Machine-learning estimates

With ML-r2SCAN, we obtain for hexagonal yttrium fluoroselenide (YSeF) in P63/mmc, no. 194 a shear modulus of 41 GPa.
With ML-r2SCAN+U, we obtain for monoclinic HfGa2Fe5P2O15 in P21, no. 4 a shear modulus of 46 GPa.
Calculations on orthorhombic Ti3Ga3Rh2 in Pmm2, no. 25 with ML-r2SCAN yield a shear modulus of 70 GPa.
Calculations on monoclinic Ta6Co6B2Te in C2/m, no. 12 with ML-r2SCAN yield a shear modulus of 101 GPa.